## LaLiO2 (space group Fd-3m)
ML-DD-r2SCANH with spin-orbit coupling results
excess of the least direct gap over the band gap by DD-r2SCANH: 0.027 eV

## F4LuRb (space group Cmcm)
ML-DD-r2SCANH with spin-orbit coupling results
excess of the least direct gap over the band gap by DD-r2SCANH: 0.009 eV

## K27Li5Si32 (space group P1)
ML-DD-r2SCANH results
excess of the least direct gap over the band gap by DD-r2SCANH: 0.031 eV

## Nb2O9Sr4 (space group P-3c1)
ML-DD-r2SCANH with spin-orbit coupling results
excess of the least direct gap over the band gap by DD-r2SCANH: 0.023 eV

## Al3CaN5Si (space group R-3m)
ML-DD-r2SCANH with spin-orbit coupling results
excess of the least direct gap over the band gap by DD-r2SCANH: 0.286 eV

## C8H8N2Br2 (space group C2/m)
ML-DD-r2SCANH with spin-orbit coupling results
excess of the least direct gap over the band gap by DD-r2SCANH: 0.093 eV

## N2O6Sr (space group C2/c)
ML-DD-r2SCANH with spin-orbit coupling results
excess of the least direct gap over the band gap by DD-r2SCANH: 0.036 eV

## GaO4V (space group I41/amd)
ML-DD-r2SCANH with spin-orbit coupling results
excess of the least direct gap over the band gap by DD-r2SCANH: 0.026 eV

## Li10O9Sr4 (space group P42/nmc)
ML-DD-r2SCANH with spin-orbit coupling results
excess of the least direct gap over the band gap by DD-r2SCANH: 0.014 eV

## AlHHgO5Si (space group Pnma)
ML-DD-r2SCANH with spin-orbit coupling results
excess of the least direct gap over the band gap by DD-r2SCANH: 0.032 eV

## Li2Pt3Se4 (space group Fmmm)
ML-DD-r2SCANH with spin-orbit coupling results
excess of the least direct gap over the band gap by DD-r2SCANH: 0.080 eV

## Bi2MgTe4 (space group I-4)
ML-DD-r2SCANH with spin-orbit coupling results
excess of the least direct gap over the band gap by DD-r2SCANH: 0.043 eV

## LaRbS2 (space group R-3m)
ML-DD-r2SCANH with spin-orbit coupling results
excess of the least direct gap over the band gap by DD-r2SCANH: 0.332 eV

## ZnIn2GeP4 (space group I-42m)
ML-DD-r2SCANH with spin-orbit coupling results
excess of the least direct gap over the band gap by DD-r2SCANH: 0.004 eV

## K6La2Li2Pt9Se16 (space group P21212)
ML-DD-r2SCANH with spin-orbit coupling results
excess of the least direct gap over the band gap by DD-r2SCANH: 0.061 eV

## As14Cs2Sb8Zn9 (space group C2/c)
ML-DD-r2SCANH with spin-orbit coupling results
excess of the least direct gap over the band gap by DD-r2SCANH: 0.051 eV